Q: What does ML-r²SCAN give for a-LaZrGe (atomic ratio La:Zr:Ge = 35:24:41) (remark: a learned potential made the glass)?
A: The static relative permittivity εr is 21.3.